Surrogate-model predictions

Compound	Method	Remark	Work of separation [J/m²]
Ca(111) on Li2CO3(001) (zabuyelite structure)	ML-r²SCAN+rVV10	this method failed a lab check: a work of adhesion's change between two substrates	0.49
I4/m Hf5Te4(100) on F-43m CdSe(110)	ML-r²SCAN+rVV10	this method failed a lab check: work of separation	0.38
rhombohedral TlSbTe₂ (101̄4) covered by rutile RuO₂ (100)	ML-r²SCAN+rVV10	this method failed a lab check: work of separation	1.02
hexagonal TiSe (101̄0) covered by hexagonal AuSn (101̄1)	ML-r²SCAN+rVV10	-	0.85
trigonal Ti₂O (011̄1) covered by tetragonal Zr₂Ni (110)	ML-r²SCAN+rVV10	-	3.22
Cmcm FeAl6(111) on Pnma TiSi(210)	ML-r²SCAN+rVV10	-	2.62
orthorhombic V₂MoO₈ (010) covered by cubic ZnSe (110)	ML-r²SCAN+rVV10	-	0.49
orthorhombic BaZnF₄ (010) covered by tetragonal CdSnP₂ (110)	ML-r²SCAN+rVV10	-	0.61
trigonal SrMg₂N₂ (101̄1) covered by tetragonal K₂PdCl₄ (001)	ML-r²SCAN+rVV10	-	0.65
Immm RbO(011) on R-3m Ba3P2O8(0001)	ML-r²SCAN+rVV10	-	0.34
fluorite-type HgF₂ (111) covered by fluorite-type NiSi₂ (111)	ML-r²SCAN+rVV10	this method failed a lab check: work of separation	2.13
orthorhombic LaRh (111) covered by tetragonal CoPt (100)	ML-r²SCAN+rVV10	-	3.47
P-3m1 PdTe2(0001) on Pm-3m CoAl(110)	ML-r²SCAN+rVV10	-	1.76
tetragonal InGaAs₂ (100) [zincblende (110)] covered by cubic CdS (100)	ML-r²SCAN+rVV10	-	1.03
tetragonal TaAs (103) covered by fcc Ag (100)	ML-r²SCAN+rVV10	-	1.62
trigonal MgI₂ (011̄1) covered by chalcopyrite-type CuPN₂ (110)	ML-r²SCAN+rVV10	-	0.51
hexagonal Zn (0001) covered by C15 ZrW₂ (100)	ML-r²SCAN+rVV10	-	3.42
hexagonal WS₂ (0001) covered by orthorhombic BaMgF₄ (010)	ML-r²SCAN+rVV10	-	0.3
tetragonal PdS (101) covered by tetragonal MgH₂ (110)	ML-r²SCAN+rVV10	-	1.14
orthorhombic Bi₂SiO₅ (100) covered by rhombohedral MnTiO₃ (011̄2)	ML-r²SCAN+rVV10	-	1.9
rhombohedral CaSnF₆ (112̄0) covered by hexagonal Mo₂GaC (0001)	ML-r²SCAN+rVV10	this method failed a lab check: work of separation	1.93
cubic LaNi₂ (100) covered by FeB-type ZrGe (110)	ML-r²SCAN+rVV10	-	2.72
Pt3Sn(111) on Nb-ended Nb2AlC(0001) (211 MAX structure)	ML-r²SCAN+rVV10	this method has passed no lab check, and failed one on pairs that react	4.86
fluorite CaF₂ (111) covered by hexagonal V₂AlC (0001)	ML-r²SCAN+rVV10	this method failed a lab check: work of separation	0.62